Estimated by a model fitted to DFT

Crystal  Symmetry  Case  Functional  Result
bixbyite diindium trioxide  No. 206  potassium-silicon pair (K_i–Si_O)  ML-hybrid DFT (HSE06)  binding energy E_b (energy released on pairing) for neutral pair from neutral constituents 0.8 eV
cubic boron monoarsenide  -  vacancy-titanium pair (VAs–TiB)  ML-hybrid DFT (HSE06)  binding energy E_b (energy released on pairing) for (Ti_B–V_As)^{0} from Ti_B^{0} + V_As^{0} 2.69 eV